# Output of a DFT surrogate (not calculations)

According to ML-GGA-PBEsol, Sr₃Ta₃V₂O₁₄ (space group #2) has a shear modulus μ of 94 GPa.

At the ML-DFT-LDA level, LiNb15N16 (space group Fmm2) shows a shear modulus μ of 218 GPa.

According to ML-r²SCAN, Hf₃S₃C₅ (space group #8) has a shear modulus μ of 70 GPa.

At the ML-r²SCAN level, Cu₅Si (space group #155) shows a shear modulus μ of 52 GPa.

At the ML-r²SCAN level, CaMgGeO₄ olivine shows a shear modulus μ of 56 GPa.

According to ML-GGA-PBEsol, Zr₃NiPt₂In₂Te (space group #44) has a shear modulus μ of 61 GPa.

At the ML-r2SCAN+rVV10 level, Ra₃SrCu₃AuO₄ (space group #70) shows a shear modulus μ of 23.9 GPa.

At the ML-r2SCAN+D4 level, BaCr₂S₃Br₃ (space group #139) shows a shear modulus μ of 18.4 GPa.